Surrogate-model predictions

- Cmcm BaZnOS(110) on I-42d CdSnAs2(101): ML-predicted r2SCAN+rVV10 work of separation W$_{sep}$ 0.92 J/m2
- Al (001) bonded to orthorhombic perovskite-type YAlO$_3$ (010): ML-predicted r2SCAN+rVV10 (remark: this method failed a lab check: a work of adhesion's change between two substrates) work of separation W$_{sep}$ 2.3 J/m2